Approximate values: calculated results with some random noise added.

Density functional theory with approximate DFT (r2SCAN) puts the E<sub>b</sub> (solute–vacancy, positive = attractive) for V<sub>Cu</sub>-mediated Au<sub>Cu</sub> diffusion in Cu (copper) (Fm-3m, fcc) at 0.18 eV.
The approximate hybrid DFT (HSE06) prediction for the binding energy of the complex (isolated defects minus complex) for neutral defects of a complex of a S substitutional on O and a Ta substitutional on Hf (S<sub>O</sub>–Ta<sub>Hf</sub>) in monoclinic hafnia (P2<sub>1</sub>/c) (remark: a level of S_O–Ta_Hf may be missing) is about 0.39 eV.
Approximate r2SCAN+rVV10 with HSE06 band edges predicts the valence band step from AlN to GaP for hexagonal AlN(11-20) covered by cubic GaP(110) to be about 2.4 eV.
Method: approximate hybrid DFT (HSE06); property: dopant energy in bulk Al<sub>0.25</sub>Ga<sub>0.75</sub>N relative to bulk GaN; structure: magnesium substituted for aluminum or gallium at the interface between Al<sub>0.25</sub>Ga<sub>0.75</sub>N and the GaN(0001) substrate (2.85×10¹⁴ per cm²); value: 0.0 eV.
If approximate DFT (r2SCAN) is used for V<sub>Nb</sub>-mediated Cr<sub>Nb</sub> diffusion in Nb (niobium) (Im-3m, bcc), the resulting monovacancy formation energy is about 2.73 eV.
Based on approximate hybrid DFT (HSE06), the E(-/2-) - E<sub>VBM</sub> for Mg on Si's site next to Ti on Si's site in 4H-SiC (P63mc) is estimated at about 1.0 eV.
[approximate hybrid DFT (HSE06)] The segregation energy from bulk Ge for Ga_Ge or Ga_Si at the Ge/Si<sub>0.25</sub>Ge<sub>0.75</sub>(001) heterointerface (1.59×10¹⁴ per cm²) (remark: the alloy is an ordered stand-in) is about 0.05 eV.
If you need the energy of the lowest-lying structure found with net charge 0 and pair distance 4.68 Å, referenced to the closest pair for a complex of a P substitutional on Si and an Y substitutional on Zr (P<sub>Si</sub>–Y<sub>Zr</sub>) in zircon (ZrSiO<sub>4</sub>), approximate DFT (r2SCAN) gives about 0.2 eV.
In the approximate r2SCAN+rVV10 with HSE06 band edges description of BiITe on ZrNCl (remark: this method failed a lab check: barrier for holes), the valence band step from BiITe to ZrNCl is -2.35 eV.
System: a film of cubic TmTl(110) on orthorhombic La<sub>4</sub>O<sub>4</sub>Se<sub>3</sub>(110) (remark: this method failed a lab check: a barrier's change between two metals on one substrate; 4f levels left out); functional: approximate r2SCAN+rVV10 with HSE06 band edges; barrier height Φ<sub>Bp</sub>: 1.5 eV.
In approximate r2SCAN+rVV10 with HSE06 band edges, the conduction band step from Gd<sub>2</sub>Ti<sub>2</sub>O<sub>7</sub> to ZrO<sub>2</sub> associated with cubic Gd<sub>2</sub>Ti<sub>2</sub>O<sub>7</sub>(100) covered by orthorhombic ZrO<sub>2</sub>(100) (remark: 4f levels left out) is 1.22 eV.
[approximate r2SCAN with HSE06 band edges] The barrier height Φ<sub>Bp</sub> for a VPt<sub>2</sub>/InGaAs<sub>2</sub>(001) Schottky contact (remark: this method failed its lab check) is 0.22 eV.
The table lists the approximate DFT (r2SCAN) migration energy barrier along the [0 0 1] direction for Ti hopping between interstitial positions in SnO<sub>2</sub> (tin dioxide) (P4<sub>2</sub>/mnm, rutile, triply positive, unpaired electrons: 1) (remark: At the lowest form or the saddle a carrier is only weakly bound, and spreads over much of the supercell) as 0.90 eV.
With the approximate hybrid DFT (HSE06) functional, the binding energy of the complex (isolated defects minus complex) for Fermi level in the middle of the gap for a complex of S on a lattice site and a native C interstitial (S<sub>C</sub>–C<sub>i</sub>) in diamond (carbon) (remark: the host may rearrange around S_C–C_i(0)) works out to about 4.60 eV.
Approximate PBE0 | a complex of a N substitutional on O and a H interstitial defect (N<sub>O</sub>–H<sub>i</sub>) in rutile tin dioxide | binding energy of the complex (isolated defects minus complex) for N<sub>O</sub><sup>-</sup> + H<sub>i</sub><sup>+</sup> → (N<sub>O</sub>–H<sub>i</sub>)<sup>0</sup> | 1.75 eV
What does approximate PBE0 give for the binding energy of the complex (isolated defects minus complex) for N<sub>O</sub><sup>0</sup> + N<sub>O</sub><sup>0</sup> → (N<sub>O</sub>–N<sub>O</sub>)<sup>0</sup> of a complex of a N antisite on the O site and a N antisite on the O site (N<sub>O</sub>–N<sub>O</sub>) in sinoite (disilicon dinitride oxide)? about 0.98 eV.
The predicted binding energy of the complex (isolated defects minus complex) for Sc<sub>Hf</sub><sup>0</sup> + H<sub>i</sub><sup>+</sup> → (Sc<sub>Hf</sub>–H<sub>i</sub>)<sup>+</sup> for Sc on Hf's site next to interstitial H in HfZrO4 (Pc, an ordered alloy), using approximate DFT (r2SCAN), is 0.00 eV.
The approximate r2SCAN+rVV10 value of the work of separation for tetragonal NbAs(001)/tetragonal Zr<sub>3</sub>GeO<sub>8</sub>(001) (remark: this method failed a lab check: work of separation) is about 2.63 J/m^2.
